Values estimated by a neural network for known or invented materials.

SrAgH<sub>3</sub> (strontium silver hydride) (Cmc2<sub>1</sub>) was studied in ML-HSE, where its estimated smallest direct band-gap energy E<sub>g</sub>,dir equals 2.85 eV.
trirutile MgTa<sub>2</sub>O<sub>6</sub> was studied in ML-r2SCAN+U+rVV10, where its estimated smallest direct band-gap energy E<sub>g</sub>,dir equals 3.58 eV.
Within ML-HSE, Sr(BH<sub>4</sub>)<sub>2</sub> (I-42d) is found to have an estimated smallest direct band-gap energy E<sub>g</sub>,dir of 6.97 eV.
BaBi2CaO2(PO4)2 (P21/c) was studied in ML-r2SCAN+U, where its estimated smallest direct band-gap energy E<sub>g</sub>,dir equals 3.98 eV.